Predictions of a model fitted to DFT for known or invented materials (not simulated directly).

With ML-r²SCAN, we obtain for Ba3Co2Ga4 (C2/m, #12) an estimated band gap with spin-orbit coupling of 0.00 eV.

Calculations on Sn8Au2Bi (P4/mmm) with ML-r²SCAN yield an estimated band gap with spin-orbit coupling of 0.00 eV.

With ML-r²SCAN, we obtain for As4Ho3Sc5Se3 (P4/mbm, #127) (remark: 4f levels left out) an estimated band gap with spin-orbit coupling of 0.00 eV.

Calculations on B6Nb2V (P6/mmm, #191) with ML-r²SCAN yield an estimated band gap with spin-orbit coupling of 0.01 eV.

Calculations on InRhSe3 (P21/m, #11) with ML-HSE06 yield an estimated band gap with spin-orbit coupling of 0.94 eV.

Calculations on AgCo4Hf (F-43m, #216) with ML-r²SCAN yield an estimated band gap with spin-orbit coupling of 0.00 eV.

With ML-HSE06, we obtain for NaO6Pr2V (P21/c, #14) (remark: 4f levels left out) an estimated band gap with spin-orbit coupling of 3.60 eV.

Calculations on Mg12SbTe5Se5Br (P-42m) with ML-HSE06 yield an estimated band gap with spin-orbit coupling of 2.16 eV.

Calculations on Bi4GeO8 (C2/m) with ML-GW (G₀W₀@r2SCAN) yield an estimated band gap with spin-orbit coupling of 3.23 eV.

With ML-r²SCAN, we obtain for NiPTa (Pnma, #62) an estimated band gap with spin-orbit coupling of 0.00 eV.

With ML-HSE06, we obtain for Ba2O12Si3Te2 (Fdd2, #43) an estimated band gap with spin-orbit coupling of 5.10 eV.

With ML-r2SCAN+rVV10, we obtain for ClH12S3Si10 (P-1, #2) an estimated band gap with spin-orbit coupling of 2.33 eV.

With ML-r2SCAN+U, we obtain for Br6Ir2NaU (R3, #146) an estimated band gap with spin-orbit coupling of 1.20 eV.

Calculations on MnRu2Se5 (R3m) with ML-r2SCAN+rVV10 yield an estimated band gap with spin-orbit coupling of 0.00 eV.

Calculations on IInO (P21/c, #14) with ML-r2SCAN+rVV10 yield an estimated band gap with spin-orbit coupling of 1.76 eV.

Calculations on MnMo4Nb5 (P4/mmm, #123) with ML-r²SCAN yield an estimated band gap with spin-orbit coupling of 0.00 eV.